Estimated by a model fitted to DFT

Fm-3m SnF3(100) on Fm-3m LiF(100) by estimated r2SCAN+rVV10 -> work of separation per unit area 0.2 J/m2
tetragonal WSi₂(001)/tetragonal Ba₃SiO₅(001) by estimated r2SCAN+rVV10 (remark: this method failed a lab check: work of separation) -> work of separation per unit area 1.6 J/m2
Pm-3m HoHg(110) on P42/mnm MoO2(100) by estimated r2SCAN+rVV10 -> work of separation per unit area 2.5 J/m2
Rh(111) on top of MgAl₂O₄(001) by estimated r2SCAN+rVV10 (remark: this method failed a lab check: a work of adhesion's change between two substrates) -> interface separation energy 1.1 J/m2